Estimates from a network trained on simulations for possibly hypothetical materials.

Calculations on triclinic Co3FeV4Tl2BaO16 (No. 2) with ML-r²SCAN+U and HSE06 yield an infrared intensity sum of 21911 km/mol. Calculations on trigonal CuNb2GeF12 (No. 143) with ML-r²SCAN and HSE06 yield an infrared intensity sum of 6274 km/mol.